Machine-learning estimates, not calculations

Formula	Functional	Work of separation [J/m²]
trigonal La2O3(0001)/4H SiC(0001)A interface	ML-predicted r²SCAN+rVV10	2.3